# Values estimated by a neural network for materials that may not exist (not first-principles results)

LaPt2Al3 (C2/m), (20-1) surface by an ML model of the study of adsorption in HSE06+D4 (starting from r2SCAN's structures) => ΔE_ads(OH) at the HSE06-D4 level -1.89 eV
NaCuZrSe2S (Cmcm), (110) surface, from the bulk band edges by ML-r2SCAN+rVV10 => VBM depth below vacuum 4.30 eV
Ba2Ge (#62) by ML-DFT-r2SCAN => shear modulus μ 12.3 GPa
B2CdCl3F2H8O2Tm3 (#143) by ML-r2SCAN+rVV10, averaged at 300 K => average hole effective mass 2.34 mₑ
Ac3BeTe3 (110) surface (#123) by ML-DFT-r2SCAN => E_vac − EF 2.78 eV
F2Ga (101) surface (#136), from the bulk band edges by ML-r2SCAN+U => VBM depth below vacuum 6.53 eV
Au2In3Th3W (#189) by ML-DFT-r2SCAN => predicted E_gap 0.00 eV
C8H8DyNO9 (P-1) by ML-r2SCAN+rVV10 (remark: 4f levels left out) => predicted E_gap 3.23 eV